Surrogate-model predictions

- SrNiF<sub>6</sub>(10-10) [R-3m] with a CdSe(10-10) [P6<sub>3</sub>mc] overlayer: estimated r2SCAN+rVV10 work of separation 0.56 J/m²
- TaC(100) [Fm-3m] with a MoTe<sub>2</sub>(001) [P2<sub>1</sub>/m] overlayer: estimated r2SCAN+rVV10 work of separation 0.96 J/m²
- Ag(110) [Fm-3m] with an YSi<sub>2</sub>(10-10) [P6/mmm] overlayer: estimated r2SCAN+rVV10 work of separation 1.8 J/m²
- P6/mmm YGa2(10-11) on P63/mcm Zr5Al3C(10-10): estimated r2SCAN+rVV10 work of separation 2.42 J/m²
- Cd(0001) on ZrSiO4(100) (zircon structure): estimated r2SCAN+rVV10 (remark: this method failed a lab check: a work of adhesion's change between two substrates) work of separation 0.51 J/m²
- P63/mcm Zr5Ge3(0001) on I222 Ag2BaSnSe4(010): estimated r2SCAN+rVV10 (remark: this method failed a lab check: work of separation) work of separation 2.25 J/m²
- Co<sub>2</sub>Si(001) [Pnma] with an YMg(100) [Pm-3m] overlayer: estimated r2SCAN+rVV10 work of separation 3.82 J/m²
- Na<sub>3</sub>OCl(110) [Pm-3m] with a GeO<sub>2</sub>(110) [P4<sub>2</sub>/mnm] overlayer: estimated r2SCAN+rVV10 work of separation 0.81 J/m²
- LaRu<sub>2</sub>(100) [Fd-3m] with a FePt(001) [P4/mmm] overlayer: estimated r2SCAN+rVV10 work of separation 4.21 J/m²
- MgAg(111) [Pm-3m] with a Cu(100) [Fm-3m] overlayer: estimated r2SCAN+rVV10 work of separation 2.45 J/m²
- SrAs(10-10) [P-62m] with a Sr<sub>2</sub>Ge(010) [Pnma] overlayer: estimated r2SCAN+rVV10 work of separation 1.1 J/m²
- Al<sub>2</sub>O<sub>3</sub>(0001) [R-3c] with a LaCd(111) [Pm-3m] overlayer: estimated r2SCAN+rVV10 (remark: this method failed a lab check: work of separation) work of separation 2.04 J/m²
- Ni(001) on Ti-ended Ti3AlC2(0001) (312 MAX structure): estimated r2SCAN+rVV10 (remark: this method has passed no lab check, and failed one on pairs that react) work of separation 5.29 J/m²
- LaPd<sub>3</sub>(111) [Pm-3m] with a PdTe(10-10) [P6<sub>3</sub>/mmc] overlayer: estimated r2SCAN+rVV10 work of separation 1.77 J/m²
- SrGa<sub>2</sub>Te<sub>4</sub>(110) [Cccm] with a TaS<sub>2</sub>(0001) [P6<sub>3</sub>/mmc] overlayer: estimated r2SCAN+rVV10 (remark: this method failed a lab check: work of separation) work of separation 0.39 J/m²
- F-43m ScNiSb(110) on P63/mmc SrCuAs(10-10): estimated r2SCAN+rVV10 work of separation 1.37 J/m²
- CuCl(111)A [F-43m] with a Tb<sub>2</sub>O<sub>2</sub>Te(101) [I4/mmm] overlayer: estimated r2SCAN+rVV10 work of separation 0.77 J/m²
- TiCoSb(110) [F-43m] with a LiI(100) [Fm-3m] overlayer: estimated r2SCAN+rVV10 work of separation 0.64 J/m²
- P2_1/c MoO2(100) on P6_3/mmc BaNiO3(10-10): estimated r2SCAN+rVV10 (remark: this method failed a lab check: work of separation) work of separation 1.19 J/m²
- HgF<sub>2</sub>(111) [Fm-3m] with a SrGa<sub>2</sub>Te<sub>4</sub>(010) [Cccm] overlayer: estimated r2SCAN+rVV10 work of separation 1 J/m²
- NbSb<sub>2</sub>(10-1) [C2/m] with an ErMg(111) [Pm-3m] overlayer: estimated r2SCAN+rVV10 work of separation 2.45 J/m²
- Ta<sub>2</sub>N(10-10) [P-31m] with a Ti<sub>3</sub>SiC<sub>2</sub>(0001) [P6<sub>3</sub>/mmc] overlayer: estimated r2SCAN+rVV10 work of separation 4.19 J/m²
- P4/mmm PdHg(110) on Pm-3m ScPt3(111): estimated r2SCAN+rVV10 work of separation 2.71 J/m²
- TeO<sub>2</sub>(101) [P4<sub>1</sub>2<sub>1</sub>2] with a Ca<sub>4</sub>Sb<sub>2</sub>O(001) [I4/mmm] overlayer: estimated r2SCAN+rVV10 work of separation 1.08 J/m²